| Formula | Space group | Theory | Room-temperature resistivity [μΩ·cm] |
|---|---|---|---|
| Ca5Ge3Bi3Au3 | Pnnm, orthorhombic | ML-PBEsol+SOC | 62 |
| Sr3Sb5 | P-1, triclinic | ML-DFT-r2SCAN | 120 |